Surrogate-model predictions

According to ML-estimated DFT-r2SCAN, Ni migration by the interstitial mechanism in C [Fd-3m] (diamond-cubic, charge +1) has a migration barrier of 0.92 eV. According to estimated DFT-HSE06, a Cu interstitial defect adjacent to Al-site Zr in alpha-aluminum oxide (remark: shallow levels aren't counted) has a transition level above valence band (0/-1) of 7.24 eV. At the ML-predicted DFT-HSE06 level, Si-site B adjacent to Si-site As in alpha-quartz silicon dioxide shows a binding energy (positive if they attract) (Fermi level at the valence band's top) of 0.01 eV. At the ML-predicted DFT-HSE06 level, Ga-site Mn adjacent to Ga-site Hf in wurtzite gallium(III) nitride (remark: shallow levels aren't counted) shows a transition level below conduction band (+2/+1) of 2.79 eV. At the estimated DFT-HSE06 level, Si-site Ga adjacent to C-site Ga in 4H-silicon carbide shows a binding energy (positive if they attract) (Fermi level at the valence band's top) of 1.44 eV. According to estimated DFT-HSE06, Hf-site Sc adjacent to Hf-site Li in monoclinic hafnia [P21/c] has a binding energy (positive if they attract) (Fermi level at the host's own trapped hole's level) of 0.61 eV. At the ML-estimated DFT-HSE06 level, Nb on Ga's site next to Re on Ga's site in zinc-blende GaP [F-43m] shows a binding energy (positive if they attract) (Fermi level at the conduction band's bottom) of 0.2 eV. According to surrogate DFT-HSE06, Hf-site Ta adjacent to Hf-site Ca in ordered Hf0.5Zr0.5O2 [Pc] (an ordered alloy) (remark: shallow levels aren't counted) has a transition level below conduction band (-3/-5) of 0.2 eV. According to ML-DFT-HSE06, Ti on Al's site next to interstitial C in wurtzite AlN [P63mc] has a binding energy (positive if they attract) (Ti_Al(+1) + C_i(+4) → Ti_Al–C_i(+5)) of -2.2 eV. At the ML-estimated DFT-HSE06 level, a Cr interstitial defect adjacent to a Co interstitial defect in diamond cubic silicon shows a binding energy (positive if they attract) (Co_i(0) + Cr_i(0) → Co_i–Cr_i(0)) of 0.58 eV. According to ML-predicted DFT-r2SCAN, Ga-vacancy-assisted migration of Ga-site W in gallium(III) oxide [C2/m] (β-phase, q = -2) has a migration barrier of 2.89 eV.